crystal  method  remark  result
interface of In₀.₃₁₂₅Al₀.₆₈₇₅As₀.₉₃₇₅P₀.₀₆₂₅ with Ga₀.₈₁₂₅In₀.₁₈₇₅Sb on GaAs(110)  ML-HSE06+SOC  this method failed a lab check  valence band offset ΔEv (positive if lower in In₀.₁₈₇₅Ga₀.₈₁₂₅Sb) -1.49 eV
interface of Si₀.₃₇₅Ge₀.₅₃₁₂₅Sn₀.₀₉₃₇₅ with Ge₀.₆₅₆₂₅Si₀.₃₄₃₇₅ on GaAs(001)  ML-HSE06+SOC  this method failed a lab check  valence band offset ΔEv (positive if lower in Si₀.₃₄₃₇₅Ge₀.₆₅₆₂₅) 0.10 eV
interface of Al₀.₈₁₂₅In₀.₁₈₇₅N with Ga₀.₇₅Al₀.₂₅N on AlN(101̄0)  ML-HSE06+SOC  this method failed a lab check  valence band offset ΔEv (positive if lower in Al₀.₂₅Ga₀.₇₅N) -0.15 eV
interface of Ga₀.₅₆₂₅Al₀.₄₃₇₅As with Ge₀.₅₆₂₅Si₀.₄₃₇₅ on Ge(001)  ML-HSE06+SOC  this method failed a lab check  valence band offset ΔEv (positive if lower in Si₀.₄₃₇₅Ge₀.₅₆₂₅) -0.51 eV
In0.3125Ga0.6875As/In0.375Al0.625As0.6875Sb0.3125 on InP(001)  ML-HSE06+SOC  this method failed a lab check  valence band offset ΔEv (positive if lower in In₀.₃₇₅Al₀.₆₂₅As₀.₆₈₇₅Sb₀.₃₁₂₅) -0.04 eV
interface of Al₀.₁₈₇₅Ga₀.₈₁₂₅As₀.₆₈₇₅P₀.₃₁₂₅ with Ga₀.₀₆₂₅Al₀.₉₃₇₅As on ZnSe(110)  ML-HSE06+SOC  this method failed a lab check  valence band offset ΔEv (positive if lower in Al₀.₉₃₇₅Ga₀.₀₆₂₅As) 0.31 eV
interface of GaSb₀.₃₁₂₅P₀.₆₈₇₅ with In₀.₆₈₇₅Ga₀.₃₁₂₅As₀.₁₈₇₅P₀.₈₁₂₅ on GaAs(110)  ML-HSE06+SOC  this method failed a lab check  valence band offset ΔEv (positive if lower in In₀.₆₈₇₅Ga₀.₃₁₂₅As₀.₁₈₇₅P₀.₈₁₂₅) 0.35 eV
interface of Ga₀.₅₆₂₅In₀.₄₃₇₅As with ZnTe₀.₃₁₂₅S₀.₆₈₇₅ on GaAs(001)  ML-HSE06+SOC  this method failed a lab check  valence band offset ΔEv (positive if lower in ZnS₀.₆₈₇₅Te₀.₃₁₂₅) 0.69 eV